Learned estimates of DFT results for known or invented materials (not simulated directly).

- SrSnO3/KTa0.75Nb0.25O3 heterostructure (substrate: LaScO3(001)): an ML model of a dielectric-dependent hybrid with spin–orbit coupling (remark: this method failed a lab check) valence-band offset (SrSnO3 minus KTa0.75Nb0.25O3) -0.56 eV
- PbHfO3/KTaO3 heterostructure (substrate: PbSnO3(001)): an ML model of a dielectric-dependent hybrid with spin–orbit coupling (remark: this method failed a lab check) valence-band offset (PbHfO3 minus KTaO3) 0.76 eV
- β-(Al0.375Ga0.625)2O3/β-Al1.25In0.25Ga0.5O3 heterostructure (substrate: β-Al0.75In0.5Ga0.75O3(010)): an ML model of a dielectric-dependent hybrid with spin–orbit coupling (remark: this method failed a lab check) valence-band offset (β-Al0.75Ga1.25O3 minus β-Al1.25In0.25Ga0.5O3) 0.19 eV
- BiInO3/SrSnO3 on LaGaO3(001): an ML model of a dielectric-dependent hybrid with spin–orbit coupling (remark: this method failed a lab check) valence-band offset (BiInO3 minus SrSnO3) 1.61 eV